Surrogate-model predictions

estimated HSE06 predicts that P on O's site next to Se on O's site in rutile TiO2 has an energy gain upon P_O(-1) + Se_O(0) → P_O–Se_O(-1) of 0.04 eV. ML-estimated HSE06 predicts that a Ni_i interstitial beside fluorine on the oxygen site in c-In2O3 has a binding energy, neutral complex from neutral partners of 0.14 eV. ML-predicted HSE06 gives the K_i-O_i complex in Hf0.5Zr0.5O2 in hafnia's polar orthorhombic form, with Hf and Zr in alternate (001) planes a E_B (neutral) of 3.02 eV. ML-HSE06 gives Ni in interstitial configuration carrying total charge 0 in SrTiO3 (space group I4/mcm) (tetragonal) an energy barrier for diffusion (excluding formation) of 1.26 eV. surrogate HSE06 predicts that the first-neighbour pair formed by an interstitial Cl atom and interstitial Cr in wurtzite AlN has a stabilization energy of the pair in Cl_i(0) + Cr_i(+1) → Cl_i–Cr_i(+1) of 1.09 eV. ML-estimated HSE06 gives the Zr_Ga-H_i complex in zinc-blende GaSb (space group F-43m) a binding energy when E_F lies at the conduction band's bottom of 0.71 eV. surrogate r2SCAN predicts that Pd migration by the interstitial mechanism in Y2O3 (space group Ia-3) (bixbyite, charge +1) has a migration barrier of 0.91 eV. ML-HSE06 gives O replacing a C atom next to a Fe interstitial in diamond a binding energy (positive if they attract) (Fermi level at the valence band's top) of 0.5 eV.